Estimates from a network trained on simulations for possibly hypothetical materials (not calculations).

| compound | functional | remark | gate threshold voltage shift [V] |
|---|---|---|---|
| a-SiO2/(La,Te)Ox/a-HfO2 (La:Te = 75:25 in the interlayer) | ML-r²SCAN | a learned potential made the glass; this method failed a lab check; the HfO2 is largely crystalline | -0.617 |
| a-SiO2/(Mo,Dy)Ox/a-HfO2 (Mo:Dy = 75:25 in the interlayer) | ML-r²SCAN | a learned potential made the glass; this method failed a lab check; the HfO2 is largely crystalline | -0.240 |
| a-SiO2/(Al,La)Ox/a-HfO2 (Al:La = 50:50 in the interlayer) | ML-r²SCAN | a learned potential made the glass; this method failed a lab check; the HfO2 is largely crystalline | -0.351 |
| amorphous SiO2/HfO2 with an oxide layer of 50% V and 50% W, at 3.6×10¹⁴ cations/cm² | ML-r²SCAN | a learned potential made the glass; this method failed a lab check; the HfO2 is largely crystalline | -0.216 |
| amorphous SiO2/HfO2 with an oxide layer of 75% Tb and 25% Nb | ML-r²SCAN | a learned potential made the glass; this method failed a lab check; the HfO2 is largely crystalline | -0.285 |
| amorphous SiO2/HfO2 with an oxide layer of Gd, at 3.6×10¹⁴ cations/cm² | ML-r²SCAN | a learned potential made the glass; this method failed a lab check; the HfO2 is largely crystalline | -0.446 |
| amorphous SiO2/HfO2 with an oxide layer of 75% Nd and 25% Li | ML-r²SCAN | a learned potential made the glass; this method failed a lab check; the HfO2 is largely crystalline | -0.692 |
| a-SiO2/(U,Zr)Ox/a-HfO2 (U:Zr = 50:50 in the interlayer) | ML-r²SCAN | a learned potential made the glass; this method failed a lab check; the HfO2 is largely crystalline | -0.174 |
| a-SiO2/(Mg,Eu)Ox/a-HfO2 (Mg:Eu = 75:25 in the interlayer) | ML-r²SCAN | a learned potential made the glass; this method failed a lab check; the HfO2 is largely crystalline | -0.367 |
| a-SiO2/(Al,Pb)Ox/a-HfO2 (Al:Pb = 75:25 in the interlayer) | ML-r²SCAN | a learned potential made the glass; this method failed a lab check; the HfO2 is largely crystalline | -0.209 |
| amorphous SiO2/HfO2 stack with a layer of strontium oxide | ML-r²SCAN | a learned potential made the glass; this method failed a lab check; the HfO2 is largely crystalline | -1.148 |
| amorphous SiO2/HfO2 with an oxide layer of Th | ML-r²SCAN | a learned potential made the glass; this method failed a lab check; the HfO2 is largely crystalline | -0.413 |